Rough figures, taken from calculations and perturbed at random

approximate HSE06 gives a complex of a N atom occupying an O site and the Al vacancy in theta-Al2O3 (remark: N_O–v_Al(+2) can rearrange into a lower defect; N_O–v_Al can rearrange into a lower defect; the host may rearrange around v_Al(+1)) a charge-conserving binding energy for N_O(+1) + v_Al(+1) → N_O–v_Al(+2) of 5.46 eV.
approximate HSE06 predicts that the nearest-neighbour configuration of Zn occupying one Si site and one Sb atom in place of a host Si atom in diamond cubic Si (Fd-3m) has a binding energy (positive if they attract) (Fermi level at the valence band's top) of 0.81 eV.
approximate HSE06 predicts that the Si_Zr-O_i pair in monoclinic ZrO2 has a binding energy, neutral complex from neutral partners of 1 eV.
approximate HSE06 predicts that the Mg_Si-Sn_Si complex in α-quartz SiO2 has a binding energy (Fermi level at the conduction band's bottom) of -1.35 eV.
approximate HSE06 gives a complex of phosphorus replacing a silicon atom and titanium on the silicon site in 4H-SiC (P63mc) a stabilization energy of the pair in P_Si(+1) + Ti_Si(0) → P_Si–Ti_Si(+1) of -0.42 eV.
approximate HSE06 predicts that Be substituting for Ga adjacent to the Si_Ga substitutional defect in In0.5Ga0.5As, with In and Ga in alternate (001) planes (the real alloy is mostly random) (remark: Be_Ga–Si_Ga(0) can rearrange into a lower defect) has a binding energy of the neutral pair of 0.97 eV.
approximate HSE06 predicts that the Na_Zn substitutional defect paired with the Zn_i defect at nearest-neighbour distance in wurtzite ZnO (P63mc) (remark: Na_Zn–Zn_i(+1) has rearranged away from the named sites; a level of Na_Zn may be missing) has a stabilization energy of the pair in Na_Zn(-1) + Zn_i(+2) → Na_Zn–Zn_i(+1) of 2.61 eV.
approximate HSE06 gives a vacancy left by a missing N atom adjacent to B at a site normally held by N in hexagonal BN a stabilization energy of the pair in B_N(0) + v_N(+1) → B_N–v_N(+1) of 0.71 eV.
approximate HSE06 gives substitutional Ga on the Sn site adjacent to the N_O substitutional defect in tetragonal rutile SnO2 (remark: Ga_Sn–N_O(+4) may not be converged; N_O(+4) may not be converged; the host may rearrange around N_O(+4)) a stabilization energy of the pair in Ga_Sn(0) + N_O(+4) → Ga_Sn–N_O(+4) of 4.53 eV.
approximate HSE06 gives the V_In-V_O complex in bixbyite In2O3 (Ia-3) (remark: the host may rearrange around v_In–v_O(+2)) a pair binding energy for a Fermi level at mid-gap of 1.54 eV.
approximate HSE06 predicts that Si on Ga's site next to a vacancy of Ga in β-Ga2O3 (remark: Si_Ga–v_Ga can rearrange into a lower defect; v_Ga can rearrange into a lower defect) has a binding energy of the complex formed via Si_Ga(+1) + v_Ga(-3) → Si_Ga–v_Ga(-2) of 1.07 eV.
approximate HSE06 gives the Sb_Si substitutional defect with a vacant Si site as its nearest neighbour in zinc-blende SiGe (an ordered alloy) (remark: Sb_Si–v_Si(-1) can rearrange into a lower defect; Sb_Si–v_Si can rearrange into a lower defect) a charge-conserving binding energy for Sb_Si(+1) + v_Si(-2) → Sb_Si–v_Si(-1) of 0.72 eV.
approximate HSE06 predicts that the N_i defect with B on the Ga sublattice as its nearest neighbour in wurtzite GaN has a binding energy (positive if they attract) (B_Ga(0) + N_i(-1) → B_Ga–N_i(-1)) of 1.47 eV.
approximate HSE06 predicts that a complex of substitutional carbon on the arsenic sublattice and a Ga_As substitution in zinc-blende GaAs has a binding energy for C_As(-1) + Ga_As(0) → C_As–Ga_As(-1) of 0.34 eV.
approximate HSE06 predicts that a complex of fluorine in place of one oxygen atom and yttrium at a hafnium site in Hf0.5Zr0.5O2 in hafnia's polar orthorhombic form, with Hf and Zr in alternate (001) planes has a Fermi-level-dependent binding energy at mid-gap of 0.25 eV.
approximate HSE06 predicts that the V_Ga-H_i complex in zinc-blende GaSb has a binding energy (positive if they attract) (Fermi level at the valence band's top) of 0.81 eV.
approximate HSE06 gives the N_O-Y_Hf pair in polar orthorhombic HfO2 (Pca21) a neutral complex dissociation energy of 1.62 eV.
approximate HSE06 gives a complex of an Al_La substitution and a vacant La site in hexagonal La2O3 (P-3m1) (remark: the host may rearrange around Al_La–v_La(0); Al_La–v_La can rearrange into a lower defect; the host may rearrange around v_La(0)) a Fermi-level-dependent binding energy at the host's own trapped hole's level of 0 eV.